Within ML-r²SCAN on a learned potential's paths, oxygen vacancy (V_O) diffusion in monoclinic Pt(NO3)2 in #14 (ion charge: -2, path: the easiest) is found to have a migration energy barrier of 1.0 eV. Within ML-r²SCAN+rVV10, the (11-22) surface plane of hexagonal La5In3 intermetallic in #193 is found to have an E_vac − EF of 3.2 eV. Within an ML model of a dielectric-dependent hybrid + SOC, the β-AlInxGa1−xO3 (x = 0.5)/β-(AlxGa1−x)2O3 (x = 0.375) heterojunction on a (−201) β-Al0.75In0.5Ga0.75O3 substrate (remark: this method failed a lab check) is found to have a conduction band offset ΔEc (positive if lower in β-AlIn0.5Ga0.5O3) of 0.1 eV. Within ML-r2SCAN meta-GGA, the (1 0 0) surface plane of tetragonal titanium vanadium boride TiV2B4 in #137 is found to have an E_vac − EF of 4.2 eV. Pt3Sn(111) on a Ti-terminated CaTiO3(010) substrate was studied in ML-r²SCAN+rVV10 with HSE06 band edges, where its Schottky barrier height for electrons equals 0.9 eV. amorphous Si71Mg25Al4 oxide was studied in ML-r2SCAN meta-GGA (remark: a learned potential made the glass), where its formation energy per atom (ΔEf) equals -2.9 eV per atom. orthorhombic iron chromium telluride FeCrTe5 in #58 was studied in ML-r²SCAN+rVV10, where its predicted electronic band gap equals 0.0 eV. Within ML-r²SCAN+rVV10, monoclinic lithium titanium molybdenum oxide Li3TiMo6O17 in #8 is found to have a predicted electronic band gap of 0.1 eV.